Values estimated by a neural network for known or invented materials (not calculations):

ML-r²SCAN gives orthorhombic Cd15Ag42Sb3Te2As7 [#38] a resistivity × MFP, worst axis of 58 ×10⁻¹⁶ Ω m².